At the ML-r2SCAN shifted to the HSE06 gap level, KCeClF4 (#12) shows a static index of refraction (electronic only) of 1.73.
At the ML-r2SCAN+rVV10 level, Na(110) bonded to CaMoO4(112) shows a metal–substrate distance of 1.06 Å.
According to ML-r2SCAN+rVV10, Cu2PtIn6 (I4/mmm) has a density of 9.00 g/cm³.
According to ML-r2SCAN meta-GGA, NbGaZn (#107) has a highest plasma frequency ω_p in any direction of 3.29 eV.